Within ML-r2SCAN+rVV10, Ac4Si2AsO8F (P21/m) is found to have a formation enthalpy of -3.5 eV atom⁻¹.
the Al host with Y solute at T = 550 K was studied in ML-r²SCAN, where its Gibbs energy of GB segregation equals -0.9 eV.
BCaIrN (No. 129) was studied in ML-r²SCAN, where its formation enthalpy equals -1.0 eV atom⁻¹.
CoAl (110)/monoclinic tungsten trioxide-type WO3 (010) was studied in ML-r2SCAN+rVV10 with HSE06 band edges, where its electron injection barrier equals -0.1 eV.
Ni (001)/B-ended aluminium diboride-type ScB2 (11−21) was studied in ML-r2SCAN+rVV10 (remark: this method failed a lab check), where its ideal work of separation equals 4.9 J/m².
Ni3GaS4 (nickel gallium sulfide) (No. 121) was studied in ML-HSE, where its formation enthalpy equals -0.6 eV atom⁻¹.
Within ML-r2SCAN+rVV10, amorphous Ta2O5-doped ZrO2 (7 mol% Ta2O5) (remark: a learned potential made the glass) is found to have a modulus of elasticity of 135 GPa.
A (411)-oriented surface of PdO2 (palladium oxide) (No. 61) was studied in ML-r²SCAN, where its ionization energy equals 6.7 eV.
Within ML-r²SCAN, Al2Hf3O13Si2 (No. 149) is found to have an electronic part of the relative permittivity (ε_el) of 3.5.
PdTi9O20 (palladium titanium oxide) (No. 82) was studied in ML-r²SCAN, where its effective mass of holes equals 6 m_0.
Within ML-r²SCAN, the Rh host with Na solute at T = 800 K is found to have a Gibbs energy of GB segregation of -0.7 eV.
CuAu(101) on ZnWO4(010) (wolframite structure) was studied in ML-r2SCAN+rVV10 with HSE06 band edges, where its electron injection barrier equals 0.9 eV.
Within ML-r²SCAN, a (11-20)-oriented surface of ScW2Mo intermetallic (No. 156) is found to have a specific surface energy of 2.7 J/m².
As3CP5S5Sc14 (No. 166) was studied in ML-r²SCAN, where its G-modulus equals 71 GPa.
Within ML-r2SCAN+rVV10 with HSE06 band edges, a film of rhombohedral LiRhO2 (0001) on cubic AlP (110) is found to have a valence band lineup (LiRhO2 measured from AlP) of 0.8 eV.
Within ML-r²SCAN, Sr3Ru8B6 (strontium ruthenium boride) (No. 69) is found to have an electrical resistivity at 300 K of 55 uOhm cm.
Cd-site In (In_Cd) in CdCu2GeS4 (No. 31) (under the most favorable growth conditions for the defect) was studied in ML-r2SCAN with HSE06 band edges (remark: further charges may be stable), where its midgap formation energy equals 0.4 eV.
Within ML-HSE, a (10-17)-oriented surface of Ba2SrBi2 intermetallic (No. 166) (from the bulk band edges) is found to have an ionization energy of 2.9 eV.
B3Fe12Ga12Si2V4 (No. 139) was studied in ML-r2SCAN+rVV10, where its G-modulus equals 89 GPa.
Within ML-optB86b-vdW, BaSn3IrBr11 (barium tin iridium bromide) (No. 162) is found to have a formation enthalpy of -0.9 eV atom⁻¹.
Within ML-r²SCAN, CaMgPt2P2 (Pmc21) is found to have a plasma energy ħω_p of 1.6 eV.
Within ML-r2SCAN+rVV10, Co (0001)/K-ended cubic perovskite-type KMgF3 (001) (remark: this method failed a lab check) is found to have an ideal work of separation of 0.3 J/m².
ScCu on F-terminated diamond (111) was studied in ML-r2SCAN with HSE06 band edges (remark: this method failed a lab check), where its electron injection barrier equals 0.6 eV.
Within ML-r2SCAN, quasi-harmonic to first order, Ga4Ge2N2Pa (No. 25) is found to have a mean linear thermal expansion coefficient at room temperature from r2SCAN of 9 ppm/°C.
A neutral O vacancy (Vac_O) in TiVO3 (titanium vanadium oxide) (No. 161) (in the oxygen-rich limit) was studied in ML-r²SCAN, where its formation enthalpy equals 6.1 eV.
Zr62Co24Y14 glass was studied in ML-r²SCAN (remark: a learned potential made the glass), where its ΔE_f equals 0.0 eV atom⁻¹.
BaMg2O7Si2 (No. 63) was studied in ML-r²SCAN, where its compression modulus equals 84 GPa.
Na3Gd(HfO3)3 (Ama2) was studied in ML-r2SCAN and HSE06, where its static k value equals 22.
Within ML-r²SCAN, Sr4Ca2Mg3As6 (strontium calcium magnesium arsenide) (No. 55) is found to have a compression modulus of 45 GPa.
Hg3ZnS4 (P-43m) was studied in ML-r²SCAN (remark: without LO-TO splitting), where its maximum zone-center phonon frequency (no LO-TO splitting) equals 292 cm⁻¹.
AlAs6O24Ta3 (No. 146) was studied in ML-HSE, where its electronic part of the relative permittivity (ε_el) equals 3.0.
Within ML-HSE, AuO5Se2 (No. 15) is found to have a predicted band-gap energy of 1.9 eV.